# Neural-network predictions

ML-DFT (r2SCAN) run on TlBaAsO4 [C2/c], at 300 K finished: isochoric volumetric heat capacity = 1.80 MJ/(m³ K)
ML-DFT (r2SCAN) run on triclinic GaMoO4F [P-1], temp. 300 K finished: isochoric volumetric heat capacity = 2.33 MJ/(m³ K)